Estimated by a model fitted to DFT

bixbyite indium(III) oxide [Ia3̄], defect pair of a Sn substitutional on In and an Y substitutional on In by surrogate DFT-HSE06 => E_b (E_F at the CBM, energy cost of separating the pair) 0.02 eV
zinc-blende ZnS [F-43m], Ag on Zn's site next to interstitial Cu by surrogate DFT-HSE06 => E_b (neutral pair from neutral constituents, energy cost of separating the pair) 3.25 eV
zircon-type ZrSiO₄, interstitial Ti diffusion, singly positive by ML-DFT-HSE06 => migration barrier 0.46 eV
monoclinic HfZrO₄ (HZO) [Pc], defect pair of a W substitutional on Hf and a vacant Zr site, ordered alloy phase by surrogate DFT-HSE06 => E_b (W_Hf•• + Va_Zr× -> (W_Hf-Va_Zr)••, energy cost of separating the pair) 0.22 eV
AlN (aluminum nitride), defect pair of an Y substitutional on Al and C in an interstitial position by ML-predicted DFT-HSE06 (remark: shallow levels aren't counted) => (+/0) defect level above the top of the valence band 2.37 eV
low quartz (silicon dioxide), defect pair of a Cd substitutional on Si and a Cu substitutional on Si by surrogate DFT-HSE06 => E_b (Cd_Si′′ + Cu_Si′′ -> (Cd_Si-Cu_Si)′′′′, energy cost of separating the pair) -1.78 eV
α-aluminum oxide, defect pair of a Re substitutional on Al and a Si substitutional on Al by ML-predicted DFT-HSE06 (remark: shallow levels aren't counted) => (2+/+) defect level below the bottom of the conduction band 3.88 eV
Si (silicon), defect pair of Cr in an interstitial position and Na in an interstitial position by estimated DFT-HSE06 => E_b (E_F at midgap, energy cost of separating the pair) -0.18 eV
GaN (gallium(III) nitride), diffusion of N-site Se via N vacancies, doubly positive by ML-DFT-HSE06 => migration barrier 4.32 eV
4H-SiC [P63mc], In on C's site next to S on C's site by ML-predicted DFT-HSE06 => E_b (In_C• + S_C•• -> (In_C-S_C)•••, energy cost of separating the pair) -0.43 eV
InGaZnO4 [P2/m], Lu on Zn's site next to a vacancy of O, an ordered alloy by estimated DFT-HSE06 (remark: shallow levels aren't counted) => (3+/+) defect level above the top of the valence band 2.21 eV
monoclinic HfO2 [P21/c], Br on O's site next to Ti on Hf's site by ML-predicted DFT-HSE06 (remark: shallow levels aren't counted) => (3+/+) defect level above the top of the valence band 0.82 eV